Surrogate-model predictions for real and hypothetical materials:

1. junction between SrHfxTi1−xO3 (x = 0.5) and PbHfO3 on LaAl0.5In0.5O3(001): an ML model of a dielectric-dependent hybrid+SOC (remark: this method failed a lab check) valence band lineup (SrHf0.5Ti0.5O3 measured from PbHfO3) -1.04 eV
2. junction between β-(AlxGa1−x)2O3 (x = 0.625) and β-(AlxGa1−x)2O3 (x = 0.375) on β-Al0.25Ga1.75O3(010): an ML model of a dielectric-dependent hybrid+SOC (remark: this method failed a lab check) valence band lineup (β-Al1.25Ga0.75O3 measured from β-Al0.75Ga1.25O3) -0.09 eV